Formula & Space group & Theory & Onset of direct absorption at 1 per μm [eV] \\
\hline
LiNd2NbO6 & P21/c, no. 14 & ML-r²SCAN shifted to the HSE06 gap & 5.36 \\
NpO2Br & P21/m, no. 11 & ML-r²SCAN+rVV10 shifted to the HSE06 gap & 2.54 \\
NaGaOS & Pmc21 & ML-r²SCAN shifted to the HSE06 gap & 4.17 \\
GdAuTe2 & P-421m, no. 113 & ML-r²SCAN shifted to the HSE06 gap & 1.13 \\
C2H4KO5P & P21/c, no. 14 & ML-r²SCAN+rVV10 shifted to the HSE06 gap & 7.17 \\
SrCa7Zr12O32 & Pmn21, no. 31 & ML-r²SCAN shifted to the HSE06 gap & 5.60 \\
NaTlPdF6 & P42nm, no. 102 & ML-r²SCAN shifted to the HSE06 gap & 3.48 \\
N18H13Br2F & C2 & ML-r²SCAN+rVV10 shifted to the HSE06 gap & 4.68 \\
NaTaOBr4 & C2, no. 5 & ML-r²SCAN+rVV10 shifted to the HSE06 gap & 3.26 \\
K3NaAs2O6F2 & P-3m1 & ML-r²SCAN shifted to the HSE06 gap & 6.25 \\
C5H6O2 & C2/m, no. 12 & ML-r²SCAN+rVV10 shifted to the HSE06 gap & 5.65 \\
RbScCl4 & Cmc21, no. 36 & ML-r²SCAN+rVV10 shifted to the HSE06 gap & 5.34 \\
BaLaLiTeS2 & Cmcm, no. 63 & ML-r²SCAN+rVV10 shifted to the HSE06 gap & 2.86 \\
PrYO3 & Pnma, no. 62 & ML-r²SCAN shifted to the HSE06 gap & 6.36 \\
BaCdSiSe4 & Ama2, no. 40 & ML-r²SCAN+rVV10 shifted to the HSE06 gap & 3.53 \\
ZnNi2O3 & P-3m1, no. 164 & ML-r²SCAN shifted to the HSE06 gap & 4.36 \\
BaAc4P4S & I4/m & ML-r²SCAN+rVV10 shifted to the HSE06 gap & 0.92 \\
KNaTl2PdO6 & C2/m, no. 12 & ML-r²SCAN shifted to the HSE06 gap & 3.06 \\
CaAl2O4 (monocalcium aluminate) & P3m1, no. 156 & ML-r²SCAN shifted to the HSE06 gap & 6.22 \\
AgCuZrSe3 & P21/m, no. 11 & ML-r²SCAN+rVV10 shifted to the HSE06 gap & 1.33 \\
RbSc(SO4)2 & P-3, no. 147 & ML-r²SCAN shifted to the HSE06 gap & 6.77 \\
BaFe2Nb2(SbO4)6 & R3 & ML-r²SCAN+U shifted to the HSE06 gap & 4.11 \\
Cr2GeTeO8 & Cmmm & ML-r²SCAN+U shifted to the HSE06 gap & 3.83 \\
KScO2 & R-3m, no. 166 & ML-r²SCAN shifted to the HSE06 gap & 5.90 \\